Estimates for ideal, clean interfaces

surrogate r2SCAN+rVV10 predicts that Pnma PtGe(101) on R-3m Ba2PCl(0001) (remark: this method failed a lab check: work of separation) has a work of separation of 0.59 J/m².
surrogate r2SCAN+rVV10 predicts that the FeB-structured HfSi(111)–W(110) interface (remark: this method has passed no lab check, and failed one on pairs that react) has a work of separation of 4.43 J/m².
surrogate r2SCAN+rVV10 gives Pd(111)/SrF₂(110) (remark: this method failed a lab check: work of separation) a work of separation of 0.56 J/m².
surrogate r2SCAN+rVV10 gives LaRh₂(111)/Hf₂Ge(112) a work of separation of 3.93 J/m².
surrogate r2SCAN+rVV10 gives Na(100)/hexagonal MoS₂(0001) (remark: this method failed a lab check: work of separation) a work of separation of 0.74 J/m².
surrogate r2SCAN+rVV10 predicts that YPt₃(111)/Ti₂O(01-11) has a work of separation of 3.5 J/m².
surrogate r2SCAN+rVV10 predicts that GaAs(111)A/KErTe₂(0001) has a work of separation of 0.27 J/m².
surrogate r2SCAN+rVV10 predicts that ZnGeN₂(010)/AlN(10-10) has a work of separation of 2.25 J/m².
surrogate r2SCAN+rVV10 predicts that trigonal SiO₂(01-11)/Rb₂O(111) has a work of separation of 0.84 J/m².
surrogate r2SCAN+rVV10 gives Pnma ZrPtGe(001) on Pnnm PtGe2(101) a work of separation of 2.41 J/m².
surrogate r2SCAN+rVV10 predicts that PdGe(101)/PtSi(011) has a work of separation of 2.16 J/m².
surrogate r2SCAN+rVV10 predicts that P21/m ZrTe3(001) on R-3m Bi(0001) has a work of separation of 0.4 J/m².
surrogate r2SCAN+rVV10 gives Hf(10-11)/IrSi(010) a work of separation of 5.16 J/m².
surrogate r2SCAN+rVV10 predicts that YNi₂(100)/In(110) has a work of separation of 2.5 J/m².
surrogate r2SCAN+rVV10 gives Cmcm SrSn(001) on Fm-3m LiBr(110) (remark: this method failed a lab check: work of separation) a work of separation of 0.41 J/m².
surrogate r2SCAN+rVV10 gives BaNbO₃(100)/TiAl(110) a work of separation of 2.64 J/m².